Estimates from a network trained on simulations (not calculations).

- ScGa on a Si(100) substrate: ML-r2SCAN with HSE06 band edges (remark: this method failed a lab check) Schottky barrier Φ_n 0.14 eV
- ScCu2Ga on a Si(100) substrate, with interfacial C: ML-r2SCAN with HSE06 band edges (remark: this method failed a lab check) Schottky barrier Φ_n 0.15 eV
- VSn2 on SiGe(001): ML-r2SCAN with HSE06 band edges (remark: this method failed a lab check) Schottky barrier Φ_n 0.78 eV
- TiAl2 on AlGaAs2(110): ML-r2SCAN with HSE06 band edges (remark: this method failed a lab check) Schottky barrier Φ_n 0.66 eV
- PdPb2 on a GaN(000-1) substrate: ML-r2SCAN with HSE06 band edges (remark: this method failed a lab check) Schottky barrier Φ_n 2.19 eV
- TiSb on a c-BN(001) substrate: ML-r2SCAN with HSE06 band edges (remark: this method failed a lab check) Schottky barrier Φ_n 2.97 eV
- IrGe on a GaP(110) substrate: ML-r2SCAN with HSE06 band edges (remark: this method failed a lab check) Schottky barrier Φ_n 1.37 eV
- Ni4B3 on SiGe(110): ML-r2SCAN with HSE06 band edges (remark: this method failed a lab check) Schottky barrier Φ_n 0.66 eV
- ErS on AlGaSb2(110): ML-r2SCAN with HSE06 band edges (remark: this method failed a lab check; 4f levels left out) Schottky barrier Φ_n 0.64 eV
- CaSn3 on a 6H-SiC(0001) substrate: ML-r2SCAN with HSE06 band edges (remark: this method failed a lab check) Schottky barrier Φ_n 1.12 eV
- YCu5 on Si(110): ML-r2SCAN with HSE06 band edges (remark: this method failed a lab check) Schottky barrier Φ_n 0.41 eV
- PdZn on an α-Ga2O3(0001) substrate: ML-r2SCAN with HSE06 band edges (remark: this method failed a lab check) Schottky barrier Φ_n 1.36 eV
- ScNi5 on a Si(100) substrate, with interfacial Sr: ML-r2SCAN with HSE06 band edges (remark: this method failed a lab check) Schottky barrier Φ_n 0.31 eV
- YCu2 on diamond(111): ML-r2SCAN with HSE06 band edges (remark: this method failed a lab check) Schottky barrier Φ_n 4.09 eV
- Rh on a H-terminated diamond(111) substrate: ML-r2SCAN with HSE06 band edges (remark: this method failed a lab check) Schottky barrier Φ_n 4.63 eV
- PtSn4 on a GaN(10-10) substrate: ML-r2SCAN with HSE06 band edges (remark: this method failed a lab check) Schottky barrier Φ_n 1.08 eV